Within ML-hybrid DFT (HSE06), amorphous Sb47Ga22S31 (remark: a learned potential made the glass) is found to have an estimated gap without tail states of 1.5 eV.
Within ML-r2SCAN+U, triclinic CaYFeCrO$_{6}$ (P-1, triclinic) (remark: without LO-TO splitting) is found to have a highest zone-center phonon frequency of 705 cm-1.
Within ML-hybrid DFT (HSE06), a substitutional Mg impurity at the Ho site in cubic HoHO (F-43m, cubic) (remark: further charges may be stable; 4f levels left out) is found to have a transition level above valence band (0/-1) of 0.8 eV.
Within ML-DFT (r2SCAN), Zn2GaPS2 (Cmc21) is found to have a shear modulus of 41 GPa.
Within ML-DFT (r2SCAN), Au and Ge on each other's sites in Fe2AuGe (Fm-3m) (charge: 0) is found to have an energy to exchange two nearby atoms of 0.2 eV.
Within ML-r2SCAN+rVV10, amorphous Ta86Ca14 oxide (remark: a learned potential made the glass) is found to have a density of 7.2 g/cm³.
Within ML-DFT (r2SCAN), Ni2Si on 6H-SiC(0001) is found to have an interface energy of 1.9 J/m².
Within ML-r2SCAN+rVV10, melt-quenched amorphous (Ga$_{2}$O$_{3}$)$_{0.418}$(SiO$_{2}$)$_{0.582}$ (remark: a learned potential made the glass) is found to have a density of 3.7 g/cm³.
BaRu3Cu2 (Cm) was studied in ML-DFT (r2SCAN), where its bulk modulus equals 104 GPa.
trigonal Ag$_{5}$Te$_{4}$ (P-3m1, trigonal) was studied in ML-r2SCAN, from the Fermi surface, where its mean plasma frequency equals 3.1 eV.
Within ML-HSE06+SOC, In0.625Ga0.375As0.9375P0.0625/GaAs0.375Sb0.625 on GaAs0.375Sb0.625(001) (remark: this method failed a lab check) is found to have a hole barrier from the first layer into the second of -0.4 eV.
monoclinic BiGaS$_{3}$ (P2$_{1}$/c, monoclinic) was studied in ML-r2SCAN+rVV10, where its hole mass equals 1.2 m_e.
the (110) orthorhombic Na$_{2}$HgSiS$_{4}$ surface (Pmn2$_{1}$, orthorhombic) (from the bulk band edges) was studied in ML-hybrid DFT (HSE06), where its ionization energy equals 5.6 eV.
Within ML-r2SCAN+rVV10, Zr$_{2}$Se(010)/NbRuSb(100) (remark: this method failed a lab check) is found to have a work of separation of 3.0 J/m².
the 1L-ZrS$_{2}$/VN(100) interface was studied in ML-r2SCAN+rVV10, where its unrelaxed work of separation equals 0.9 J/m².
the (01-12) trigonal Er$_{18}$Se$_{3}$I$_{6}$Br$_{2}$O surface (P3m1, trigonal) was studied in ML-DFT (r2SCAN), where its work function equals 3.1 eV.